Properties predicted by machine learning (not simulated directly):

We ran ML-DFT-r2SCAN on Nb₃Ti/a-HfO₂ (remark: a learned potential made the glass; this method failed a lab check) and found that its effective workfunction Φ_eff is 3.7 eV. We ran ML-DFT-r2SCAN on LaW/a-HfO₂ (remark: a learned potential made the glass; this method failed a lab check) and found that its effective workfunction Φ_eff is 3.3 eV. When Ga₃Ta/a-ZrO₂ is calculated with ML-DFT-r2SCAN (remark: a learned potential made the glass; this method failed a lab check), the effective workfunction Φ_eff is 4.0 eV. We ran ML-DFT-r2SCAN on Ga3Ni on amorphous SiO2 (remark: a learned potential made the glass; this method failed a lab check) and found that its effective workfunction Φ_eff is 4.2 eV. We ran ML-DFT-r2SCAN on Co₃Ti/a-HfSiO₄, with 2 O/nm² at the interface (remark: a learned potential made the glass; this method failed a lab check) and found that its effective workfunction Φ_eff is 4.5 eV. When largely disordered Y on amorphous Al2O3 is calculated with ML-DFT-r2SCAN (remark: a learned potential made the glass; this method failed a lab check), the effective workfunction Φ_eff is 3.3 eV. We ran ML-DFT-r2SCAN on largely disordered OsPb/a-HfO₂ (remark: a learned potential made the glass; this method failed a lab check) and found that its effective workfunction Φ_eff is 4.2 eV. When largely disordered Pt₃Mo/a-ZrO₂ is calculated with ML-DFT-r2SCAN (remark: a learned potential made the glass; this method failed a lab check), the effective workfunction Φ_eff is 4.7 eV.